Every entry in this file is a machine-learned estimate of what the listed functional would return, not a calculated or measured result. Some random noise has been added.

The estimated DFT-HSE06 result for the trapping energy (energy released when the neutral cluster binds one more neutral interstitial) of the Pt_i defect added to a vacancy with one As on neighbouring lattice sites in diamond cubic Si (Fd-3m) is 4.4 eV.
For Ni at an interstitial site complexed with a La vacancy in A-La2O3, the estimated DFT-HSE06 E_b (energy released on pairing) for neutral pair from neutral constituents is 6.0 eV.
Entry for the B-Sn pair (B(i)–Sn(Sc)) in cubic scandium sesquioxide (Ia-3): estimated DFT-HSE06 Eb (positive = bound) for neutral pair from neutral constituents = 0.63 eV.
At the estimated r2SCAN+rVV10 level, the relaxed work of separation for the Tl(0001)/HfO2(210) (polar orthorhombic hafnia structure) junction incorporating 1.3e15 atoms/cm² of P (remark: this method failed a lab check: a work of adhesion's change between two substrates) is about 1.1 J/m².
